Estimates, from a fitted model

# ML-estimated relative permittivity; ML-estimated room-temperature thermal conductivity [W m⁻¹ K⁻¹]
Zn₀.₄₈Ni₀.₅₂S 14.8 4.5
SnCuLa₂O₆ 20.0 2.9
ZnNb₂HfO₈ 24.3 1.9
Bi₀.₀₃Y₀.₉₇PO₄ 8.9 7.8
Fe₃CdLi₁₇Se₂O₂₀ 11.6 2.4
AlKSi 14.6 6.5
TiCs₂H₁₀O₈ (P2₁/c, monoclinic) 7.3 0.8
MnCl₂O₆ 5.7 2.7
Ba2Yb0.98Lu0.02NbCe0.018O6.04 34.3 3.0
CoY₆K₃F₂₃ 8.0 2.0
GdLa₂IO₄ 17.3 2.3
Zn₀.₂V₂.₈O₅ 21.9 3.3
MnAsIrO5 9.8 4.2
CuLi₂Ge₂O₆ 7.3 4.2
ZnBrF 7.8 1.9
Sb2P2C 19.0 5.9